Estimates, from a fitted model

# ML-estimated fundamental gap [eV]; ML-estimated characteristic Debye temperature [K]
Ba$_{0.95}$Sr$_{0.05}$F$_{2}$ is 10.41 284
GeS3 is 2.74 217
Y$_{5}$ClO$_{7}$ is 5.74 455
BaCaTaCrO$_{6}$ is 2.63 494
Na$_{0.93}$Cu$_{0.07}$O$_{2}$ is 2.12 363
Cd$_{3}$AsSe$_{4}$I is 2.14 164
CuGa$_{0.19}$In$_{0.81}$Te$_{2}$ is 1.05 199
BaCdGeS$_{4}$ is 3.31 227